A machine-learned model estimated all of the following values to approximate the stated functional; they are not calculations or measurements. Some random noise has been added.

For B at a site normally held by Si and a single Zr interstitial in adjacent positions in the Si lattice, we find the ML-HSE06 binding energy (separated minus paired, all defects neutral) to be 1.7 eV.
Within ML-r2SCAN, the segregation energy per atom (most stable interface position minus a position inside the semiconductor) for the VIr (relaxed from COD 2310206)/Si(111) interface with In on the Si sublattice (remark: an idealized interface) comes to -1.24 eV.
Going by ML-HSE06, the binding energy (cost of moving the two defects far apart, all species neutral) for substitutional Co on the Ge site paired with a single Ba atom replacing Si at nearest-neighbour distance in SiGe should be 1.40 eV.
The short answer is that the ML-HSE06 pair binding strength (energy by which the neutral pair lies below its separate neutral constituents) for Si containing Be at a site normally held by Si and La at a site normally held by Si as nearest neighbours is 2.0 eV.
ML-r2SCAN puts the work of separation (relaxed separated slabs minus the joined interface, per unit area, with the impurity on its preferred side) for La(001) on anti-CdI2-type Nb2C(01-11) with H at 1 monolayer coverage where the two meet (remark: not checked against measurements) at 1.7 J/m2.
